| crystal | symmetry | system | theory | remark | result |
|---|---|---|---|---|---|
| Mg3Zn12GeSe16 | I-4m2 | - | ML-r²SCAN+rVV10 | - | isotopically pure average lattice thermal conductivity at room temperature (r2SCAN, BTE) 5 W/(m K) |
| Cu2GeKSe4 | I-42m | (001) facet | ML-r²SCAN+rVV10 | - | vacuum work function 4.5 eV |
| stack of two NaGePO3F(OH) monolayers | - | - | ML-r²SCAN+rVV10 | this method failed a lab check | reversible work of separation per unit interface area 0.48 J m⁻² |
| CrNiS4Ti | Cm | - | ML-QSGW | - | predicted band gap E_g 0.9 eV |
| a-(Ta2O5)0.361(TeO2)0.599(BaO)0.041 | - | - | ML-r²SCAN+rVV10 | a learned potential made the glass | elastic modulus (E) 66 GPa |
| BaI2·2H2O | I-4m2 | - | ML-r²SCAN+rVV10 | - | heat of formation -1.4 eV/atom |
| barium platinate | R3c | one platinum and one barium atom with their lattice sites swapped, charge: 0 | ML-DFT (r2SCAN) | - | antisite pair formation energy (nearby sites) 5.5 eV |
| Hf9Ga2C6 | P-31m | (0001) surface | ML-DFT (r2SCAN) | - | adsorption energy E_ads of H at the r2SCAN level -1.6 eV |
| largely disordered Au3Ca on amorphous Al2O3 with 7 O/nm² between them | - | - | ML-DFT (r2SCAN) | a learned potential made the glass; this method failed a lab check | metal gate effective work function 5.2 eV |
| CsInO6Te2 | Pnma | - | ML-hybrid DFT (HSE06) | - | predicted band gap E_g 4.3 eV |
| cadmium(II) selenide | P3221 | Pt on the Cd site | an ML model of the study of a defect (r²SCAN+rVV10, against HSE06's band edges) | further charges may be stable | defect formation energy at mid-gap under the most favorable growth conditions 1.3 eV |
| CdSe4Zn3 | P-43m | neutral missing Zn atom, zinc chemical potential at its upper limit | ML-DFT (r2SCAN) | - | formation energy 3.7 eV |
| Ca2RuTe4 | R-3m | (0001) facet | ML-DFT (r2SCAN) | - | vacuum work function 5.5 eV |
| AlS3O9Br3 | P-3 | - | ML-optB86b-vdW | - | predicted band gap E_g 3.3 eV |
| MgCN2(01-12) [R-3m] deposited on AlAs(111)A [F-43m] | - | - | ML-r²SCAN+rVV10 with HSE06 band edges | - | valence band lineup (MgCN2 measured from AlAs) -2.6 eV |
| amorphous N52Cu19B21Al8 | - | - | ML-DFT (r2SCAN) | a learned potential made the glass; the modulus is about 15% above a fully relaxed glass's | elastic modulus (E) 113 GPa |